Machine-learning estimates (not first-principles results):

La4RhZn3 (space group #123)
functional: ML-r2SCAN
colour CIELAB (L*): 80.8

LaCrIn2Pt6 (space group #26)
functional: ML-r2SCAN
colour CIELAB (L*): 80.4

Ba2NiFeIn4 (space group Amm2)
functional: ML-r2SCAN
colour CIELAB (L*): 76.0

Ti6V15Mo12Rh6W2 (space group #51)
functional: ML-r2SCAN
colour CIELAB (L*): 82.2

VScSi4 (space group #12)
functional: ML-r2SCAN
colour CIELAB (L*): 76.1

Zr9Al9In4Fe3Sn2 (space group #166)
functional: ML-r2SCAN
colour CIELAB (L*): 77.4

Mg14Ga7Ni4PdRu7 (space group #107)
functional: ML-r2SCAN
colour CIELAB (L*): 75.9

Nb2PdZn3 (space group #123)
functional: ML-r2SCAN
colour CIELAB (L*): 78.4

Ti4VZnAgW (space group #65)
functional: ML-r2SCAN
colour CIELAB (L*): 78.7

Fe4NiPd5 (space group #123)
functional: ML-r2SCAN
colour CIELAB (L*): 82.8

Pd4CuTe (space group #63)
functional: ML-r2SCAN
colour CIELAB (L*): 81.6

CaScSb (space group #129)
functional: ML-r2SCAN
colour CIELAB (L*): 62.5

CoCu3Ag16Pd20 (space group #1)
functional: ML-r2SCAN
colour CIELAB (L*): 81.8

PdPt6Cu5 (space group #10)
functional: ML-r2SCAN
colour CIELAB (L*): 85.3

Zr3Cu2 (space group #36)
functional: ML-r2SCAN+rVV10
colour CIELAB (L*): 80.1

Ti3Al3Fe7Pb (space group P21/c)
functional: ML-r2SCAN
colour CIELAB (L*): 76.2

BaPd3 (space group #59)
functional: ML-r2SCAN
colour CIELAB (L*): 74.7

NbNi3Pd2 (space group #65)
functional: ML-r2SCAN
colour CIELAB (L*): 84.0

Sc8CdAl2 (space group #71)
functional: ML-r2SCAN
colour CIELAB (L*): 77.1

LaMg3TiIn2 (space group P63/mmc)
functional: ML-r2SCAN
colour CIELAB (L*): 78.3

Zr6Cu7In16 (space group #194)
functional: ML-r2SCAN
colour CIELAB (L*): 79.8

Ca2Cu2Lu (space group #12)
functional: ML-r2SCAN
colour CIELAB (L*): 82.8

Ti2NiZnC (space group #123)
functional: ML-r2SCAN
colour CIELAB (L*): 76.3

Rh2Bi3 (space group #194)
functional: ML-r2SCAN
colour CIELAB (L*): 81.2